Machine-learning estimates, not calculations

monoclinic HfO2 in P21/c, Ni_i defect next to a single Te atom replacing O by ML-estimated HSE06 (remark: shallow levels aren't counted) → transition level above valence band (+6/+4) 0.88 eV
Hf0.5Zr0.5O2 in hafnia's polar orthorhombic form, with Hf and Zr in alternate (001) planes, Cd at a site normally held by Zr immediately neighbouring Si substituting for Zr by ML-HSE06 (remark: shallow levels aren't counted) → ε(-2/-4) referenced to the valence band edge 5.35 eV
rock-salt MgO, nearest-neighbor pair of a Fe_i interstitial and an extra, interstitial cobalt atom by surrogate HSE06 (remark: shallow levels aren't counted) → position of the +5/+4 level above the VBM 0.88 eV
InGaZnO4 in P2/m, complex of Sr replacing a Ga atom and a H atom at an interstitial site, an ordered alloy by ML-predicted HSE06 (remark: shallow levels aren't counted) → energy of the +2/+1 transition above the valence band top 0.12 eV
β-Si3N4, Al_Si-Mn_i complex by ML-estimated HSE06 (remark: shallow levels aren't counted) → location of ε(+2/+1) above the valence band edge 0.78 eV
ZrSiO4 in I41/amd, nearest-neighbor pair of interstitial cobalt and an iron atom occupying a silicon site by estimated HSE06 (remark: shallow levels aren't counted) → position of the +1/0 level above the VBM 3.36 eV
rutile GeO2, extra Ni atom between lattice sites next to a single Si atom replacing Ge by ML-predicted HSE06 (remark: shallow levels aren't counted) → ε(+1/0) above the valence band maximum 3.05 eV
diamond cubic Si in Fd-3m, complex of a scandium atom occupying a silicon site and a F_i interstitial by surrogate HSE06 (remark: shallow levels aren't counted) → +2/+1 level relative to the VBM 0.05 eV
zinc-blende InP, As_In-V_In complex by surrogate HSE06 (remark: shallow levels aren't counted) → transition level for 0/-1 relative to the VBM 0.55 eV
zinc-blende SiGe in F-43m, O on Si's site next to a vacancy of Si, an ordered alloy by ML-estimated HSE06 (remark: shallow levels aren't counted) → E(-1/-2) − E_VBM 0.96 eV
cubic BN, F on N's site next to Sn on B's site by ML-HSE06 (remark: shallow levels aren't counted) → +3/+2 thermodynamic level (from VBM) 1.7 eV
β-Ga2O3, complex of Be on the Ga sublattice and I occupying one O site at nearest-neighbour separation by ML-estimated HSE06 (remark: shallow levels aren't counted) → transition level above valence band (+2/+1) 1.03 eV